These calculated values have been blurred a little, so none is exact

monoclinic HfO2 (P21/c), N_i–N_i pair / approximate HSE06 (remark: the host may rearrange around N_i–N_i(-4); N_i–N_i(-4) may not be converged; N_i(-3) can rearrange into a lower defect; the host may rearrange around N_i(-3); N_i can rearrange into a lower defect) / binding energy (positive if they attract) (N_i(-3) + N_i(-1) → N_i–N_i(-4)) 0.82 eV